# Output of a DFT surrogate for possibly hypothetical materials

[ML-r²SCAN+rVV10] Mg2SnS4 in R3 (remark: without LO-TO splitting): highest zone-center phonon = 386 cm-1
[ML-HSE] Rb3As4OBr2Cl4F7 in P1 (remark: without LO-TO splitting): highest zone-center phonon = 808 cm-1
[ML-r²SCAN+U] RaLaNiRuO6 in I-4 (remark: without LO-TO splitting): highest zone-center phonon = 706 cm-1
[ML-r²SCAN] NaAlP2S6 in Fdd2 (remark: without LO-TO splitting): highest zone-center phonon = 617 cm-1
[ML-r²SCAN+rVV10] LiYUSe4 in Imma (remark: without LO-TO splitting): highest zone-center phonon = 282 cm-1
[ML-r²SCAN] CaP4O11 in P21/c (remark: without LO-TO splitting): highest zone-center phonon = 1398 cm-1
[ML-r²SCAN+rVV10] Ag3PS3 in R3c (remark: without LO-TO splitting): highest zone-center phonon = 489 cm-1
[ML-HSE] K2Zr12O25 in P1 (remark: without LO-TO splitting): highest zone-center phonon = 842 cm-1
[ML-r²SCAN] TlCsZnTe2 in P3m1 (remark: without LO-TO splitting): highest zone-center phonon = 162 cm-1
[ML-r²SCAN] Ca7Y4Al3Cr3O22 in P-4 (remark: without LO-TO splitting): highest zone-center phonon = 810 cm-1
[ML-r²SCAN] BaMg2N2 in I4/mcm (remark: without LO-TO splitting): highest zone-center phonon = 563 cm-1
[ML-r²SCAN] AgSn4Ir4Au3S16 in Imma (remark: without LO-TO splitting): highest zone-center phonon = 389 cm-1